# Properties predicted by machine learning (not first-principles results)

VRh3 [I4/mmm, No. 139] by ML-r²SCAN → maximum phonon wavenumber 271 cm^-1
RbFe(SeO4)2 [P6_322, No. 182] by ML-r²SCAN+U → maximum phonon wavenumber 972 cm^-1
Gd3Sc2P5Pt5 [I-4m2, No. 119] by ML-r²SCAN → maximum phonon wavenumber 413 cm^-1
Rb3NiF7 [P4/mbm] by ML-r²SCAN+U → maximum phonon wavenumber 674 cm^-1
Li2Sc2Hf2N5 [P-3m1] by ML-r²SCAN → maximum phonon wavenumber 698 cm^-1
LiGaGe2Te2S2 [Pna2_1, No. 33] by ML-r²SCAN+rVV10 → maximum phonon wavenumber 394 cm^-1
Ca5Mn7Nb7Fe7Po2Ge9 [Pnma] by ML-r²SCAN → maximum phonon wavenumber 302 cm^-1
YbGeF7 [P2_1, No. 4] by ML-r²SCAN → maximum phonon wavenumber 704 cm^-1
(N2H6)Cl2 [Pa-3, No. 205] by ML-r²SCAN+rVV10 → maximum phonon wavenumber 3520 cm^-1
Mg2CuH8N2F10 [P2_1, No. 4] by ML-r²SCAN → maximum phonon wavenumber 3734 cm^-1
Bi2O5 [R3m, No. 160] by ML-r²SCAN → maximum phonon wavenumber 705 cm^-1
ScSiTeSe2 [P-1, No. 2] by ML-r²SCAN+rVV10 → maximum phonon wavenumber 504 cm^-1
Cu3ZnF6 [P2_1/c, No. 14] by ML-r²SCAN → maximum phonon wavenumber 510 cm^-1
Ti6C2N [C2/m] by ML-r²SCAN → maximum phonon wavenumber 692 cm^-1
Ca3Be2Se6S4O25 [P-1, No. 2] by ML-r²SCAN → maximum phonon wavenumber 1216 cm^-1
YN4H12Br4 [C2/m, No. 12] by ML-r²SCAN+rVV10 → maximum phonon wavenumber 3601 cm^-1
BaHgS2 [P-4m2, No. 115] by ML-r²SCAN → maximum phonon wavenumber 293 cm^-1
LiCa2Mn8FeP2O23 [P-1, No. 2] by ML-r²SCAN+rVV10 → maximum phonon wavenumber 1031 cm^-1
B6H4F2N2NiS [Pmma, No. 51] by ML-r²SCAN+rVV10 → maximum phonon wavenumber 2989 cm^-1
BiAgTaO6 [P2_1/c, No. 14] by ML-r²SCAN+U → maximum phonon wavenumber 778 cm^-1
Ba2Ga7PtSe11 [R32, No. 155] by ML-r²SCAN+rVV10 → maximum phonon wavenumber 288 cm^-1
BaB2S4 [P2_1/c, No. 14] by ML-r²SCAN → maximum phonon wavenumber 762 cm^-1
SrW2O4 [Pmmn, No. 59] by ML-r²SCAN+U → maximum phonon wavenumber 671 cm^-1
potassium metaborate [Pmmm, No. 47] by ML-r²SCAN → maximum phonon wavenumber 1536 cm^-1
Li2MgGeSe4 [I-42m, No. 121] by ML-r²SCAN → maximum phonon wavenumber 390 cm^-1
Na2P4O11 [R-3c, No. 167] by ML-r²SCAN → maximum phonon wavenumber 1348 cm^-1
CoRuP2 [Pmn2_1, No. 31] by ML-r²SCAN → maximum phonon wavenumber 456 cm^-1
Fr2PbF4 [I4/mmm, No. 139] by ML-r²SCAN → maximum phonon wavenumber 371 cm^-1
Cs3Y2Br9 [P6_3/mmc, No. 194] by ML-r²SCAN+U+rVV10 → maximum phonon wavenumber 248 cm^-1
Hf2TiN [Cmmm] by ML-r²SCAN → maximum phonon wavenumber 619 cm^-1
K2CdBiH [P21/m] by ML-r²SCAN+rVV10 → maximum phonon wavenumber 1257 cm^-1
Ba3Sn2WO9 [C2/m] by ML-r²SCAN+U → maximum phonon wavenumber 787 cm^-1